formula; space group; system; functional; remark; result
PdGe/ZnO(0001) interface; -; -; ML-r2SCAN with HSE06 band edges; this method failed a lab check; electron barrier 0.2 eV
a-In₁₁Sn₄Ge₁₁Se₇₄ (at.%); -; -; ML-r2SCAN with HSE06's shift; "a learned potential made the glass; this method failed a lab check"; predicted Tauc gap 1.4 eV
MnAl₂GeN₄; Pc; -; ML-DFT-r2SCAN; -; mean lattice thermal conductivity with one isotope of each element at 300 K by the Boltzmann equation in r2SCAN 68 W/(m K)
TiSn7O16; Immm; at 300 K; ML-DFT-r2SCAN; -; isotopically pure lattice thermal conductivity 26 W/(m K)
Ag₂₄CdSn₇; Imm2; -; ML-DFT-r2SCAN; -; formation energy 0.0 eV/atom
a-Ge₃₃Se₅₂S₁₅ (at.%); -; -; ML-DFT-r2SCAN; a learned potential made the glass; static dielectric constant 8
ZrNi₂Ga/Ge(111) interface; -; -; ML-r2SCAN with HSE06 band edges; this method failed a lab check; electron barrier 0.4 eV
zinc phosphate (Zn₃(PO₄)₂); P2₁/c; (011) facet; ML-DFT-r2SCAN; -; adsorption energy of F by r2SCAN 1.6 eV
Ba₃Zn₃(TeO₆)(AsO₄)₂; P321; -; ML-DFT-r2SCAN; -; static dielectric constant 11
AlMoO3; P21/c; (010) surface; ML-DFT-r2SCAN; -; ionization potential 4.7 eV
Zr₄Ac₂Ga; I4₁/amd; Ac/Zr site exchange, charge: 0; ML-DFT-r2SCAN; -; energy to exchange two nearby atoms 0.9 eV
Rb₅Sn₃H₂F₁₁; C2; -; ML-r2SCAN+rVV10; -; hole mass 4 m_e
La(SH)S; P2₁/m; point defect Ga_H; ML-DFT-HSE06; further charges may be stable; transition level above valence band (0/-1) 2.7 eV
Mg3SeTe2; Fdd2; interstitial Se, in the growth that favours it most; ML-r2SCAN+rVV10 with HSE06 band edges; further charges may be stable; formation energy with Fermi level in mid gap 1.9 eV
C₈H₁₂N₂Se₂Au₂; Cmc2₁; -; ML-r2SCAN+rVV10; -; electron effective mass 1.0 m_e
Mg₆RuTe₂; I-4m2; (1110) facet; ML-DFT-r2SCAN; -; surface energy 0.6 J/m2
NaInTe2; Pna21; (110) surface; ML-r2SCAN+rVV10; -; ionization potential 5.4 eV
Gd₂MgHfO₆; P2₁/m; -; ML-DFT-r2SCAN; -; electronic permittivity by r2SCAN 4.3
La₁₅Sn₄Ge₂Bi₆; R3m; (11-20) facet; ML-r2SCAN+rVV10; -; work function 3.5 eV
C₁₀H₈N₄O₁₄SLa₂; C2/c; -; ML-r2SCAN+rVV10; -; predicted band gap 3.5 eV
Ra₂ScNbO₆; Fm-3m; -; ML-DFT-r2SCAN; -; formation energy -3.4 eV/atom
InₓGa₁₋ₓAs (x = 0.5)/InₓAl₁₋ₓP (x = 0.75) heterojunction on a (001) InP substrate; -; -; ML-HSE06 + spin-orbit coupling; this method failed a lab check; electron barrier from the first layer into the second 0.6 eV
SrNbAgGe₂O₈; C2/c; -; ML-DFT-r2SCAN; -; static dielectric constant 16
NaNiBr₃; Pnma; (001) facet, from the bulk band edges; ML-DFT-HSE06; -; ionization potential 7.4 eV